Estimates for ideal, clean interfaces

| Compound | Method | Remark | Work of separation [J/m²] |
|---|---|---|---|
| Ag<sub>2</sub>MoO<sub>4</sub>(110) [Fd-3m] covered by TiSb<sub>2</sub>(101) [I4/mcm] | ML-estimated r2SCAN+rVV10 | this method failed a lab check: work of separation | 1.56 |
| BiNbO<sub>4</sub>(010) [Pnna] covered by NiS(11-20) [R3m] | ML-estimated r2SCAN+rVV10 | this method failed a lab check: work of separation | 0.38 |
| Fm-3m Cu(111) on P4/nmm NdOCl(001) | ML-estimated r2SCAN+rVV10 | this method failed a lab check: work of separation | 0.39 |
| Y<sub>2</sub>C(0001) [R-3m] covered by YSi<sub>2</sub>(103) [I4<sub>1</sub>/amd] | ML-estimated r2SCAN+rVV10 | - | 2.2 |
| Bi<sub>2</sub>Te<sub>2</sub>Se(0001) [R-3m] covered by PtSn(10-11) [P6<sub>3</sub>/mmc] | ML-estimated r2SCAN+rVV10 | this method failed a lab check: work of separation | 0.97 |
| Fm-3m Al(111) on P63/mmc YSF(0001) | ML-estimated r2SCAN+rVV10 | this method failed a lab check: work of separation | 0.64 |
| Pt(100) [Fm-3m] covered by NbN(10-10) [P-6m2] | ML-estimated r2SCAN+rVV10 | - | 2.98 |
| AlN(10-10) [P6<sub>3</sub>mc] covered by CuS(0001) [P6<sub>3</sub>/mmc] | ML-estimated r2SCAN+rVV10 | this method failed a lab check: work of separation | 1.6 |
| BAs(111)B [F-43m] covered by Au(111) [Fm-3m] | ML-estimated r2SCAN+rVV10 | this method failed a lab check: work of separation | 2.08 |
| In<sub>2</sub>Si<sub>2</sub>O<sub>7</sub>(010) [C2/m] covered by SnO<sub>2</sub>(100) [P4<sub>2</sub>/mnm] | ML-estimated r2SCAN+rVV10 | - | 0.95 |
| MgO(100) [Fm-3m] covered by Cr(111) [Im-3m] | ML-estimated r2SCAN+rVV10 | this method failed a lab check: work of separation | 1.36 |
| I4/mmm Sr4As2O(001) on R-3 La4Ti3O12(10-14) | ML-estimated r2SCAN+rVV10 | - | 1.05 |
| interface between Pd(111) and Sr-terminated orthorhombic perovskite-structured SrHfO<sub>3</sub>(101) | ML-estimated r2SCAN+rVV10 | this method failed a lab check: a work of adhesion's change between two substrates | 1.16 |
| TlBiS<sub>2</sub>(01-12) [R-3m] covered by Ag<sub>5</sub>SbS<sub>4</sub>(010) [Cmc2<sub>1</sub>] | ML-estimated r2SCAN+rVV10 | - | 0.6 |
| Ir(100) [Fm-3m] covered by TbHg(100) [Pm-3m] | ML-estimated r2SCAN+rVV10 | - | 4.83 |
| SrBi<sub>2</sub>Ta<sub>2</sub>O<sub>9</sub>(100) [Cmc2<sub>1</sub>] covered by Zr(0001) [P6<sub>3</sub>/mmc] | ML-estimated r2SCAN+rVV10 | this method failed a lab check: work of separation | 4.67 |